Surrogate-model predictions

hexagonal Ru(10$\bar{1}$1) on a monoclinic MoO$_{2}$(010) substrate | surrogate r2SCAN+rVV10 | work of interfacial separation: 2.6 J/m^2
Fm-3m PaAs(100) on P-43m Cu3TaTe4(100) | surrogate r2SCAN+rVV10 (remark: this method failed a lab check: work of separation) | work of interfacial separation: 1.26 J/m^2
rock salt-structured NaF(001) with a Pt(001) overlayer | surrogate r2SCAN+rVV10 (remark: this method failed a lab check: a work of adhesion's change between two substrates) | work of separation (WoS): 0.45 J/m^2
Fm-3m AcH2(111) on P6/mmm SrPd5(0001) | surrogate r2SCAN+rVV10 | work of interfacial separation: 3.24 J/m^2
C2/m In2Ge2O7(010) on Fm-3m LiI(111) | surrogate r2SCAN+rVV10 | work of interfacial separation: 1.29 J/m^2
cubic Li(100) on a cubic Ca(100) substrate | surrogate r2SCAN+rVV10 | work of interfacial separation: 0.87 J/m^2
Cmcm ScGe2(010) on P6/mmm LaZn5(10-10) | surrogate r2SCAN+rVV10 | work of interfacial separation: 2.75 J/m^2
hexagonal Ti$_{2}$AlN(0001) on a tetragonal MnPt(110) substrate | surrogate r2SCAN+rVV10 | work of interfacial separation: 4.66 J/m^2
orthorhombic CoGe$_{2}$(110) on a cubic KZnF$_{3}$(110) substrate | surrogate r2SCAN+rVV10 (remark: this method failed a lab check: work of separation) | work of interfacial separation: 0.62 J/m^2
wurtzite-structured ZnO(11$\bar{2}$0) with a Na(110) overlayer | surrogate r2SCAN+rVV10 (remark: this method failed a lab check: a work of adhesion's change between two substrates) | work of separation (WoS): 0.89 J/m^2
hexagonal MoC(10$\bar{1}$0) on a hexagonal MoN(10$\bar{1}$1) substrate | surrogate r2SCAN+rVV10 | work of interfacial separation: 4.18 J/m^2
hexagonal TaS$_{2}$(0001) on a cubic GaAs(100) substrate | surrogate r2SCAN+rVV10 (remark: this method failed a lab check: work of separation) | work of interfacial separation: 0.56 J/m^2
cubic Au(100) on a cubic RbHgF$_{3}$(110) substrate | surrogate r2SCAN+rVV10 (remark: this method failed a lab check: work of separation) | work of interfacial separation: 0.97 J/m^2
trigonal PtTe$_{2}$(0001) on a cubic VN(100) substrate | surrogate r2SCAN+rVV10 | work of interfacial separation: 0.79 J/m^2
orthorhombic perovskite-structured NaTaO$_{3}$(010) with a Cr(110) overlayer | surrogate r2SCAN+rVV10 (remark: this method failed a lab check: a work of adhesion's change between two substrates) | work of separation (WoS): 0.79 J/m^2
tetragonal V$_{5}$Si$_{3}$(100) on a tetragonal Na$_{2}$HgO$_{2}$(001) substrate | surrogate r2SCAN+rVV10 (remark: this method failed a lab check: work of separation) | work of interfacial separation: 3.73 J/m^2
Pa-3 PdSb2(111) on R-3m Sr3P2O8(0001) | surrogate r2SCAN+rVV10 (remark: this method failed a lab check: work of separation) | work of interfacial separation: 0.67 J/m^2
orthorhombic WTe$_{2}$(001) on a tetragonal GeO$_{2}$(100) substrate | surrogate r2SCAN+rVV10 (remark: this method failed a lab check: work of separation) | work of interfacial separation: 0.27 J/m^2
trigonal SiTe$_{2}$(0001) on a monoclinic HfO$_{2}$(10$\bar{1}$) substrate | surrogate r2SCAN+rVV10 (remark: this method failed a lab check: work of separation) | work of interfacial separation: 0.45 J/m^2
cubic Mo$_{3}$Al$_{2}$C(110) on a tetragonal ZnSiAs$_{2}$(110) substrate | surrogate r2SCAN+rVV10 (remark: this method failed a lab check: work of separation) | work of interfacial separation: 2.16 J/m^2
tetragonal Y$_{2}$BiO$_{2}$(001) on a tetragonal Nb$_{5}$Si$_{3}$(110) substrate | surrogate r2SCAN+rVV10 | work of interfacial separation: 2.61 J/m^2
hexagonal Zr(10$\bar{1}$1) on an orthorhombic CuSbS$_{2}$(001) substrate | surrogate r2SCAN+rVV10 (remark: this method failed a lab check: work of separation) | work of interfacial separation: 3.86 J/m^2
Tl(0001) on MgGa2O4(001) (spinel structure) | surrogate r2SCAN+rVV10 (remark: this method failed a lab check: a work of adhesion's change between two substrates) | work of separation (WoS): 0.52 J/m^2
cubic TbHg(111) on a TiO$_{2}$(101) (P4$_{2}$/mnm) substrate | surrogate r2SCAN+rVV10 (remark: this method failed a lab check: work of separation) | work of interfacial separation: 2.87 J/m^2
I-43d Y2C3(110) on P213 PdGa(100) | surrogate r2SCAN+rVV10 | work of interfacial separation: 2.3 J/m^2
monoclinic Nb$_{2}$Se(100) on a trigonal TiTe$_{2}$(0001) substrate | surrogate r2SCAN+rVV10 | work of interfacial separation: 0.85 J/m^2
cubic AlP(111)B on a cubic Mg$_{2}$Ge(111) substrate | surrogate r2SCAN+rVV10 | work of interfacial separation: 0.94 J/m^2
orthorhombic Ir$_{2}$Si(001) on a tetragonal NdOBr(001) substrate | surrogate r2SCAN+rVV10 (remark: this method failed a lab check: work of separation) | work of interfacial separation: 0.43 J/m^2
I-42d CuAlS2(101) on Immm K2PtS2(011) | surrogate r2SCAN+rVV10 | work of interfacial separation: 0.57 J/m^2
P-3m1 Co2AlSi2(11-20) on P63/mmc Ti(10-10) | surrogate r2SCAN+rVV10 | work of interfacial separation: 4.24 J/m^2
fluorite-structured CdF$_{2}$(110) with a Ta(110) overlayer | surrogate r2SCAN+rVV10 (remark: this method failed a lab check: a work of adhesion's change between two substrates) | work of separation (WoS): 2.68 J/m^2
tetragonal RuO$_{2}$(101) on a cubic Ni(110) substrate | surrogate r2SCAN+rVV10 | work of interfacial separation: 2.56 J/m^2